Within ML-r²SCAN, intermetallic TiNi4(01-12) surface [R-3m, no. 166] is found to have a WF of 4.57 eV. Within ML-r²SCAN+rVV10, the (010) surface plane of TaSe3 (tantalum selenide) [Pnma, no. 62] is found to have a WF of 5.22 eV. The (110) surface of AlIr2O6 [P42/mnm] was studied in ML-r²SCAN, where its WF equals 6.39 eV. Within ML-r²SCAN, MgB2Se4 [P21/c] is found to have a hole effective mass of 1.32 m_0.